Surrogate-model predictions

Q: What does surrogate r2SCAN+rVV10 give for a film of Al(111) on ZnF2(100) (rutile type) (remark: this method has passed no lab check, and failed one on pairs that react)?
A: The work of separation is 0.95 J/m².